Machine-learning estimates for real and hypothetical materials (not simulated directly):

compound  space group  theory  stiffness matrix element C11 [GPa]
hexagonal CoMnNiSi  P63/mmc, No. 194  ML-DFT (r2SCAN)  343
Ge4Sb4Pt15Au5  P4/mmm  ML-DFT (r2SCAN)  226
CaYNi7Ge4Rh6  R3  ML-DFT (r2SCAN)  259
monoclinic Fe2FrO7Rb7  P21/c, No. 14  ML-r2SCAN+U  58
tetragonal Au5Ca4Y  P4/mmm, No. 123  ML-DFT (r2SCAN)  91
trigonal In2PdRh2SnY3  P-3m1, No. 164  ML-DFT (r2SCAN)  145
tetragonal Ga2Te6V  I4/m, No. 87  ML-r2SCAN+rVV10  42
orthorhombic AsHHgS5Zn  Pnma, No. 62  ML-DFT (r2SCAN)  46
monoclinic Ga2Li2SSe3  C2, No. 5  ML-DFT (r2SCAN)  65
tetragonal BiIn3  P4/mmm, No. 123  ML-r2SCAN+rVV10  51
CoNi7  I4/mmm  ML-DFT (r2SCAN)  344
Si2Cu3  P4/nmm  ML-DFT (r2SCAN)  178